Machine-learning estimates, not calculations

Calculations on the nearest-neighbour configuration of In on the Si sublattice and substitutional Ge on the C site in 4H-SiC with ML-predicted HSE06 (remark: shallow levels aren't counted) yield an energy of the +1/0 transition above the valence band top of 0.49 eV. With estimated HSE06 hybrid DFT, we obtain for vanadium at an interstitial site neighboring tungsten at the hafnium position in ferroelectric orthorhombic hafnium dioxide (remark: shallow levels aren't counted) a trap level E_t − E_v (4−/5−) of 5.62 eV. Calculations on one Cl atom in place of a host O atom paired with interstitial Cu at nearest-neighbour distance in α-Al2O3 with surrogate HSE06 (remark: shallow levels aren't counted) yield a E(+3/+2) − E_VBM of 2.29 eV. With surrogate HSE, we obtain for the complex formed by an O interstitial and a vanadium interstitial in 2H-WSe₂ a binding energy for neutral pair from neutral constituents (positive = bound) of 1.41 eV.